Estimates, from a fitted model

For each compound: ML-estimated band gap [eV]; ML-estimated bulk modulus [GPa]; ML-estimated Debye temperature [K]
SrMnSi0.05Ge1.95O6: 3.34, 90, 411
CoGe2(SN)2: 2.14, 58, 360
LiNbGeO4.96S0.04 (Pnma): 3.78, 90, 485
Ag2Lu2GeS6: 2.37, 64, 237
SrDy2Te4: 1.48, 42, 182
K2Rb2SiGe4As8: 1.18, 24, 196
BaF1.92O0.08: 9.50, 58, 281
HfS1.59Se0.41: 1.73, 39, 222
Cs2SiBr6: 3.73, 11, 113
RbBaBiSe3: 1.29, 25, 160
Bi0.96Nb0.04Cu2O4: 1.22, 100, 314
Cd0.08In0.96Se0.04As0.92: 0.53, 58, 233
AlN0.48Sb0.52: 1.08, 90, 366
FePO3: 3.26, 90, 490
BaEu2O4: 3.62, 110, 329
Cs2PtBr4I2: 1.52, 14, 114